formula	symmetry	theory	result
LaHfTi3SbO12	P-1, #2	ML-r2SCAN meta-GGA	elastic modulus c33 227 GPa
CaCu2Sn2Ge2Ru2	I-4m2	ML-r2SCAN meta-GGA	ρ × λ (best axis) 16.5 ×10⁻¹⁶ Ω m²
BaGa2InSn	P4/nmm	ML-r2SCAN meta-GGA	reflectance at 450 nm 62.1 %
BaScMgIn	F-43m	ML-r2SCAN meta-GGA	reflectance at 450 nm 54.0 %
MgCu2Ga5	Immm, #71	ML-r2SCAN meta-GGA	solar-weighted absorptance of an optically thick sample 22.3 %
PTiO	Imm2, #44	ML-r2SCAN meta-GGA	⟨ωph⟩ 324 cm^-1
NiPtF2	R-3m	ML-r2SCAN+U	shear sound velocity 1.71 km s⁻¹
As3CuN	Pm-3m, #221	ML-r2SCAN meta-GGA	hydrostatic bulk modulus 106 GPa